Machine-learning estimates for possibly hypothetical materials.

Calculations on Hg0.5625Cd0.4375Te/In0.3125Al0.6875As0.25Sb0.75 on CdTe(001) with ML-HSE06+SOC (remark: this method failed a lab check) yield an electron barrier from the first layer into the second of 0.69 eV.

With ML-HSE06+SOC, we obtain for the In0.4375Ga0.5625As0.1875P0.8125/In0.125Al0.875As0.9375P0.0625 heterojunction on In0.25Ga0.75P(001) (remark: this method failed a lab check) an electron barrier from the first layer into the second of -0.19 eV.

With ML-HSE06+SOC, we obtain for In0.5625Al0.1875Ga0.25P/In0.5Ga0.5P on GaAs(001) (remark: this method failed a lab check) an electron barrier from the first layer into the second of -0.07 eV.

Calculations on AlP/Al0.3125Ga0.6875P on GaAs0.5625P0.4375(001) with ML-HSE06+SOC (remark: this method failed a lab check) yield an electron barrier from the first layer into the second of 0.34 eV.

Calculations on the Si1−xSnx (x = 0.125)/Si1−xGex (x = 0.25) heterojunction on Si0.25Ge0.75(001) with ML-HSE06+SOC (remark: this method failed a lab check) yield an electron barrier from the first layer into the second of -0.09 eV.

With ML-HSE06+SOC, we obtain for the Al0.875Ga0.125As0.625Sb0.375/InxGa1−xP (x = 0.6875) heterojunction on InP(001) (remark: this method failed a lab check) an electron barrier from the first layer into the second of -0.50 eV.

With ML-HSE06+SOC, we obtain for the In0.5Ga0.5As0.9375Sb0.0625/In0.0625Al0.875Ga0.0625P heterojunction on InP(001) (remark: this method failed a lab check) an electron barrier from the first layer into the second of 0.33 eV.

With ML-HSE06+SOC, we obtain for the CdTe/MgSe1−xTex (x = 0.75) heterojunction on CdSe0.5Te0.5(110) (remark: this method failed a lab check) an electron barrier from the first layer into the second of 0.65 eV.

With ML-HSE06+SOC, we obtain for the AlxGa1−xAs (x = 0.9375)/Ge heterojunction on GaAs(001) (remark: this method failed a lab check) an electron barrier from the first layer into the second of -0.03 eV.

With ML-HSE06+SOC, we obtain for the GaAs1−xPx (x = 0.25)/AlP1−xSbx (x = 0.5) heterojunction on GaAs(001) (remark: this method failed a lab check) an electron barrier from the first layer into the second of -0.19 eV.

With ML-HSE06+SOC, we obtain for the GaAs/AlxGa1−xAs (x = 0.75) heterojunction on AlAs0.75Sb0.25(001) (remark: this method failed a lab check) an electron barrier from the first layer into the second of 0.37 eV.

Calculations on the AlAs/In0.25Ga0.75As0.6875P0.3125 heterojunction on GaAs(001) with ML-HSE06+SOC (remark: this method failed a lab check) yield an electron barrier from the first layer into the second of -0.16 eV.

With ML-HSE06+SOC, we obtain for the HgxZn1−xTe (x = 0.6875)/CdxMg1−xTe (x = 0.9375) heterojunction on CdTe(001) (remark: this method failed a lab check) an electron barrier from the first layer into the second of 0.77 eV.

Calculations on the Hg0.5Zn0.5S0.3125Se0.6875/AlAs0.4375P0.3125Sb0.25 heterojunction on GaSb(001) with ML-HSE06+SOC (remark: this method failed a lab check) yield an electron barrier from the first layer into the second of 0.84 eV.

With ML-HSE06+SOC, we obtain for In0.125Ga0.875Sb/In0.6875Ga0.3125As on InP(001) (remark: this method failed a lab check) an electron barrier from the first layer into the second of -0.87 eV.

Calculations on the ZnxCd1−xSe (x = 0.6875)/Al0.5625In0.4375As0.4375Sb0.5625 heterojunction on GaSb(001) with ML-HSE06+SOC (remark: this method failed a lab check) yield an electron barrier from the first layer into the second of 0.52 eV.

With ML-HSE06+SOC, we obtain for the AlAs/InxGa1−xN (x = 0.0625) heterojunction on GaN(0001) (remark: this method failed a lab check) an electron barrier from the first layer into the second of -0.25 eV.

With ML-HSE06+SOC, we obtain for the InxGa1−xAs (x = 0.8125)/In0.875Ga0.125As0.9375P0.0625 heterojunction on InP(001) (remark: this method failed a lab check) an electron barrier from the first layer into the second of 0.01 eV.

Calculations on the Ge1−xSnx (x = 0.0625)/GaAs1−xPx (x = 0.0625) heterojunction on GaAs(001) with ML-HSE06+SOC (remark: this method failed a lab check) yield an electron barrier from the first layer into the second of 0.10 eV.

Calculations on Hg0.6875Zn0.3125Te/CdSe on CdTe(001) with ML-HSE06+SOC (remark: this method failed a lab check) yield an electron barrier from the first layer into the second of 0.11 eV.

Calculations on the InxAl1−xAs (x = 0.1875)/In0.4375Al0.1875Ga0.375As heterojunction on GaAs(001) with ML-HSE06+SOC (remark: this method failed a lab check) yield an electron barrier from the first layer into the second of -0.33 eV.

Calculations on the Al0.8125Ga0.1875As0.125Sb0.875/GaSb heterojunction on GaSb(110) with ML-HSE06+SOC (remark: this method failed a lab check) yield an electron barrier from the first layer into the second of -0.42 eV.

Calculations on the In0.125Al0.75Ga0.125As/InxGa1−xP (x = 0.875) heterojunction on GaAs(001) with ML-HSE06+SOC (remark: this method failed a lab check) yield an electron barrier from the first layer into the second of -0.37 eV.

Calculations on the Si1−xGex (x = 0.25)/ZnSe heterojunction on Si0.5Ge0.5(001) with ML-HSE06+SOC (remark: this method failed a lab check) yield an electron barrier from the first layer into the second of 0.33 eV.

With ML-HSE06+SOC, we obtain for In0.625Al0.25Ga0.125As/Al0.5Ga0.5Sb on InP(001) (remark: this method failed a lab check) an electron barrier from the first layer into the second of 0.71 eV.

With ML-HSE06+SOC, we obtain for the InxAl1−xAs (x = 0.625)/CdxMg1−xSe (x = 0.375) heterojunction on GaSb(110) (remark: this method failed a lab check) an electron barrier from the first layer into the second of 0.44 eV.

With ML-HSE06+SOC, we obtain for the GaAs1−xSbx (x = 0.625)/In0.1875Al0.5625Ga0.25As heterojunction on GaAs0.5625P0.4375(110) (remark: this method failed a lab check) an electron barrier from the first layer into the second of 0.15 eV.

Calculations on the In0.9375Al0.0625As0.6875Sb0.3125/GaSb heterojunction on InAs(001) with ML-HSE06+SOC (remark: this method failed a lab check) yield an electron barrier from the first layer into the second of 0.73 eV.

Calculations on the Zn0.3125Mg0.6875S0.875Se0.125/Zn0.6875Mg0.3125S0.8125Te0.1875 heterojunction on GaAs(001) with ML-HSE06+SOC (remark: this method failed a lab check) yield an electron barrier from the first layer into the second of -0.18 eV.

Calculations on the AlxGa1−xP (x = 0.875)/Al0.4375Ga0.5625As0.1875Sb0.8125 heterojunction on AlSb(001) with ML-HSE06+SOC (remark: this method failed a lab check) yield an electron barrier from the first layer into the second of 0.74 eV.

Calculations on Hg0.5Mg0.5Te/Zn0.0625Cd0.9375Se0.125Te0.875 on ZnTe(110) with ML-HSE06+SOC (remark: this method failed a lab check) yield an electron barrier from the first layer into the second of 0.04 eV.

With ML-HSE06+SOC, we obtain for the In0.5Al0.5As0.9375Sb0.0625/InxGa1−xP (x = 0.125) heterojunction on Al0.125Ga0.875As(001) (remark: this method failed a lab check) an electron barrier from the first layer into the second of 0.08 eV.